Machine-learning estimates, not calculations

Pt(100) [Fm3̄m]/SrBi₂Ta₂O₉(100) [Cmc2₁] interface by ML-estimated r2SCAN+rVV10 (remark: this method failed a lab check: work of separation) → work of separation 1.61 J/m²
Po(100) [Pm3̄m]/InPS₄(100) [I4̄] interface by ML-estimated r2SCAN+rVV10 (remark: this method failed a lab check: work of separation) → work of separation 0.25 J/m²
LaMg₃(111) [Fm3̄m]/MgMoN₂(0001) [P6₃/mmc] interface by ML-estimated r2SCAN+rVV10 (remark: this method failed a lab check: work of separation) → work of separation 2.36 J/m²
TaS₂(0001) [P6₃/mmc]/ZnTe(111)A [F4̄3m] interface by ML-estimated r2SCAN+rVV10 (remark: this method failed a lab check: work of separation) → work of separation 0.35 J/m²
Ti₅Si₃(0001) [P6₃/mcm]/Bi₂GeTe₄(0001) [R3̄m] interface by ML-estimated r2SCAN+rVV10 (remark: this method failed a lab check: work of separation) → work of separation 2 J/m²
Pt₃Te₄(0001) [R3̄m]/Zr₅Ge₃(0001) [P6₃/mcm] interface by ML-estimated r2SCAN+rVV10 → work of separation 1.96 J/m²
TaO₂(100) [P4₂/mnm]/Co₂Si(101) [Pnma] interface by ML-estimated r2SCAN+rVV10 → work of separation 2.06 J/m²
P63/mmc Ti2AlC(0001) on Fm-3m HgF2(111) by ML-estimated r2SCAN+rVV10 (remark: this method failed a lab check: work of separation) → work of separation 5.4 J/m²
Pd(001) bonded to ThO₂(110) by ML-estimated r2SCAN+rVV10 (remark: this method failed a lab check: a work of adhesion's change between two substrates) → work of separation 1.47 J/m²
PdCu₃(110) [Pm3̄m]/NiSi(001) [Pnma] interface by ML-estimated r2SCAN+rVV10 → work of separation 3.53 J/m²
I4/mmm Sr4As2O(001) on P4/nmm BiOCl(001) by ML-estimated r2SCAN+rVV10 → work of separation 0.42 J/m²
LaRu₂(100) [Fd3̄m]/CaAg(001) [Cmcm] interface by ML-estimated r2SCAN+rVV10 → work of separation 2.15 J/m²
TaB₂(101̄1) [P6/mmm]/Sn(101) [I4₁/amd] interface by ML-estimated r2SCAN+rVV10 → work of separation 1.6 J/m²
PbTiO₃(100) [P4mm]/ScF₃(100) [Pm3̄m] interface by ML-estimated r2SCAN+rVV10 → work of separation 0.71 J/m²
NaBr(100) [Fm3̄m]/KErS₂(0001) [R3̄m] interface by ML-estimated r2SCAN+rVV10 → work of separation 0.21 J/m²
V₃Ge(100) [Pm3̄n]/MgO(100) [Fm3̄m] interface by ML-estimated r2SCAN+rVV10 (remark: this method failed a lab check: work of separation) → work of separation 1.19 J/m²
Pm-3m CsCl(100) on P-3m1 TiS2(0001) by ML-estimated r2SCAN+rVV10 → work of separation 0.16 J/m²
Ir₂P(111) [Fm3̄m]/GaAs(111)B [F4̄3m] interface by ML-estimated r2SCAN+rVV10 (remark: this method failed a lab check: work of separation) → work of separation 2.65 J/m²
NbAu₂(101̄1) [P6/mmm]/Ag₂SiO₃(010) [P2₁2₁2₁] interface by ML-estimated r2SCAN+rVV10 (remark: this method failed a lab check: work of separation) → work of separation 2.58 J/m²
Cu(111) [Fm3̄m]/TaNi₂(112) [I4/mmm] interface by ML-estimated r2SCAN+rVV10 → work of separation 3.47 J/m²
TiAlN₂(001) [P4/mmm] [rock salt (100)]/V₂B₃(111) [Cmcm] interface by ML-estimated r2SCAN+rVV10 → work of separation 3.22 J/m²
R-3m NaHF2(01-12) on P3221 SiO2(10-11) by ML-estimated r2SCAN+rVV10 → work of separation 1.51 J/m²
Mo₂N(001) [I4₁/amd]/LuMg(100) [Pm3̄m] interface by ML-estimated r2SCAN+rVV10 → work of separation 2.88 J/m²
Hf₅Ge₃(0001) [P6₃/mcm]/NiSi₂(111) [Fm3̄m] interface by ML-estimated r2SCAN+rVV10 → work of separation 3.16 J/m²
Sr₃SnO(100) [Pm3̄m]/Bi₂Te₂Se(0001) [R3̄m] interface by ML-estimated r2SCAN+rVV10 (remark: this method failed a lab check: work of separation) → work of separation 1.1 J/m²
MoC(101̄0) [P6̄m2]/Ca₃BiN(110) [Pm3̄m] interface by ML-estimated r2SCAN+rVV10 (remark: this method failed a lab check: work of separation) → work of separation 1.33 J/m²
Ta₃B₂(110) [P4/mbm]/Hf₂Si(101) [I4/mcm] interface by ML-estimated r2SCAN+rVV10 → work of separation 4.65 J/m²
P6/mmm ScB2(11-20) on Fm-3m Cu(111) by ML-estimated r2SCAN+rVV10 → work of separation 3.43 J/m²
Pd₁₆S₇(110) [I4̄3m]/CdZnTe₂(100) [P4̄m2] [zincblende (110)] interface by ML-estimated r2SCAN+rVV10 (remark: this method failed a lab check: work of separation) → work of separation 1.47 J/m²
Y₂C₃(100) [I4̄3d]/V₃B₄(001) [Immm] interface by ML-estimated r2SCAN+rVV10 → work of separation 2.9 J/m²
P-6m2 ZrTe(10-11) on P42/nmc HfO2(001) by ML-estimated r2SCAN+rVV10 (remark: this method failed a lab check: work of separation) → work of separation 1.49 J/m²
V₃S(101) [I4̄2m]/Os(101̄0) [P6₃/mmc] interface by ML-estimated r2SCAN+rVV10 → work of separation 4.97 J/m²